Learned estimates of DFT results (not calculations):

According to ML-r²SCAN+rVV10, SiO2-La2O3-B2O3 glass (molar ratio 90.7:6.6:2.7) (remark: a learned potential made the glass) has a mass density of 2.76 g/cm^3.

At the ML-r2SCAN meta-GGA level, Ti68P19W9B4 glass (remark: a learned potential made the glass) shows a mass density of 5.93 g/cm^3.

According to ML-r²SCAN+rVV10, Se71In29 glass (remark: a learned potential made the glass) has a mass density of 5.21 g/cm^3.

According to ML-r²SCAN+rVV10, In2O3-HfO2-WO3 glass (molar ratio 29.9:40.3:29.9) (remark: a learned potential made the glass) has a mass density of 7.54 g/cm^3.

At the ML-r²SCAN+rVV10 level, Si0.83Al0.17O0.52N0.93 glass (remark: a learned potential made the glass) shows a mass density of 2.91 g/cm^3.

According to ML-r²SCAN+rVV10, Te34Se30Al25Sb11 glass (remark: a learned potential made the glass) has a mass density of 4.73 g/cm^3.

At the ML-r²SCAN+rVV10 level, Si0.78B0.15Ca0.07O0.21N1.1 glass (remark: a learned potential made the glass) shows a mass density of 2.86 g/cm^3.

According to ML-r²SCAN+rVV10, amorphous Sr38Fe33B25Si4 oxide (remark: a learned potential made the glass) has a mass density of 4.09 g/cm^3.